Estimates for ideal, clean interfaces

InTaO4(110) deposited on K2Se(110) by ML-estimated r2SCAN+rVV10 → interfacial work of separation 1.42 J m⁻²
α-W(111) deposited on SnSb2Te4(0001) by ML-estimated r2SCAN+rVV10 (remark: this method failed a lab check: work of separation) → interfacial work of separation 2.21 J m⁻²
Fm-3m MgO(100) on P42/ncm AuI(001) by ML-estimated r2SCAN+rVV10 → interfacial work of separation 0.27 J m⁻²
RhSi(100) deposited on Zr9S2(001) by ML-estimated r2SCAN+rVV10 → interfacial work of separation 4.06 J m⁻²
Al3Sc(111) deposited on YSi(010) (CrB type) by ML-estimated r2SCAN+rVV10 (remark: this method has passed no lab check, and failed one on pairs that react) → interfacial work of separation 1.81 J m⁻²
Sb(01-15) deposited on Fe(100) by ML-estimated r2SCAN+rVV10 → interfacial work of separation 2.6 J m⁻²
MgAg(100) deposited on Bi2Ru2O7(100) by ML-estimated r2SCAN+rVV10 → interfacial work of separation 3.24 J m⁻²
V3B4(110) deposited on ZrC(100) by ML-estimated r2SCAN+rVV10 → interfacial work of separation 3.22 J m⁻²
Cu(001) deposited on NbSi2(0001) (C40 type) by ML-estimated r2SCAN+rVV10 (remark: this method has passed no lab check, and failed one on pairs that react) → interfacial work of separation 3.57 J m⁻²
Cmce CoGe2(110) on R-3m NaScO2(0001) by ML-estimated r2SCAN+rVV10 (remark: this method failed a lab check: work of separation) → interfacial work of separation 0.75 J m⁻²
F-43m InAs(110) on Pnma SnS(100) by ML-estimated r2SCAN+rVV10 → interfacial work of separation 0.35 J m⁻²
IrO2(101) deposited on MgB9N(10-11) by ML-estimated r2SCAN+rVV10 (remark: this method failed a lab check: work of separation) → interfacial work of separation 3.37 J m⁻²
R32 Ni3S2(10-11) on I4/mcm Cr5B3(101) by ML-estimated r2SCAN+rVV10 → interfacial work of separation 3.35 J m⁻²
P4/mmm Sr2Nb5O9(001) on Ia-3 AgSbF6(100) by ML-estimated r2SCAN+rVV10 (remark: this method failed a lab check: work of separation) → interfacial work of separation 2.89 J m⁻²
Sr(10-10) deposited on Mo2C(111) by ML-estimated r2SCAN+rVV10 → interfacial work of separation 2.25 J m⁻²
Ca(111) deposited on NbAs(001) by ML-estimated r2SCAN+rVV10 → interfacial work of separation 2.36 J m⁻²